Surrogate-model predictions

Q: What does surrogate HSE06 give for a nearest-neighbor pair of a N_i interstitial and Ti at a Zr site in ZrSiO4 (I41/amd)?
A: The binding energy in the neutral charge state is 0.55 eV.

Q: What does estimated r2SCAN give for H_Au–V_Au pair in fcc Au?
A: The energy barrier for diffusion (excluding formation) is 0.5 eV.

Q: What does surrogate HSE06 give for the K_Si-Nb_Si complex in α-quartz SiO2?
A: The complex binding energy, K_Si(-3) + Nb_Si(+1) → K_Si–Nb_Si(-2) is 2.89 eV.

Task: estimate the ML-estimated HSE06 result for a nearest-neighbor pair of a Ga vacancy and C replacing an O atom in beta-Ga2O3 (C2/m).
Answer: pair binding energy at total charge -3 0.29 eV

Task: estimate the ML-predicted HSE06 result for the Hf_Ga-Si_Ga pair in cubic GaP.
Answer: binding energy (Fermi level at mid-gap) -0.31 eV

Task: estimate the ML-estimated r2SCAN result for Ag atom at an interstitial site with charge +2 in bixbyite In2O3.
Answer: migration enthalpy 0.88 eV

Q: What does estimated r2SCAN give for the interstitial Co atom carrying total charge +1 in GeO2 (P3121) (α-quartz)?
A: The activation energy for migration is 0.32 eV.

Q: What does estimated HSE06 give for a nearest-neighbor pair of Mg in place of one B atom and an In_B substitution in zinc-blende BN?
A: The binding energy of the +1 complex is 0.74 eV.

Task: estimate the estimated HSE06 result for interstitial H paired with a Na interstitial in diamond cubic Si (Fd-3m).
Answer: neutral-state association energy 1.5 eV

Q: What does surrogate HSE06 give for B on Zn's site next to Na on Zn's site in zinc-blende ZnS?
A: The binding energy (positive if they attract) (Fermi level at mid-gap) is 0.74 eV.

Task: estimate the ML-predicted HSE06 result for a single Ti vacancy directly beside the Fe interstitial in tetragonal SrTiO3.
Answer: binding energy (positive if they attract) (v_Ti(-4) + Fe_i(+2) → v_Ti–Fe_i(-2)) 1.68 eV

Task: estimate the ML-predicted HSE06 result for K replacing a Hf atom next to S at an O site in monoclinic HfO2 (P21/c).
Answer: association energy for K_Hf(-1) + S_O(+4) → K_Hf–S_O(+3) 4.55 eV